Surrogate-model predictions

β-Ga2O3, single Y atom replacing Ga immediately neighbouring Ga at an interstitial site / ML-estimated HSE06 (remark: shallow levels aren't counted) / ε(+3/+1) measured down from the conduction band edge 0.57 eV
monoclinic HfO2, nearest-neighbor pair of substitutional Li on the Hf sublattice and a Cu_Hf substitution / surrogate HSE06 / complex binding energy for total charge -1 1.25 eV
ZrO2, diffusing Co interstitials carrying total charge +2, monoclinic / estimated r2SCAN / migration energy 3.16 eV
α-quartz SiO2, Nb on Si's site next to interstitial C / estimated HSE06 (remark: shallow levels aren't counted) / ε(-2/-3) referenced to the valence band edge 7.56 eV
4H-SiC, S substituting for Si adjacent to Ti on the Si sublattice / ML-estimated HSE06 / complex binding energy for total charge 0 0.53 eV
α-Al2O3, interstitial Cl paired with Ga substituting for Al at nearest-neighbour distance / ML-estimated HSE06 (remark: shallow levels aren't counted) / transition level for 0/-1 relative to the VBM 4.43 eV
GaN (P63mc), Cu_Ga–V_Ga complex carrying total charge -4, wurtzite / ML-estimated HSE06 / hopping barrier for long-range diffusion 2.12 eV
diamond cubic Si (Fd-3m), Ge substituting for Si next to a Ni interstitial / ML-estimated HSE06 / binding energy with the Fermi level at the conduction band's bottom -0.07 eV